ML estimates for real and hypothetical materials:

NbSF3 (P2_12_12_1)
functional: ML-r²SCAN
reflectance below the gap: 0.103